P63/mmc Ru(0001) on P21/m ZrTe3(001) by ML-r²SCAN+rVV10 (remark: this method failed a lab check) => ideal work of separation (W_sep) 1.86 J m-2